Machine-learning estimates, not calculations

surrogate HSE06 predicts that W substituting for Hf paired with an extra, interstitial Cu atom in m-HfO2 (remark: shallow levels aren't counted) has a ε(+1/0) above the valence band maximum of 4.42 eV.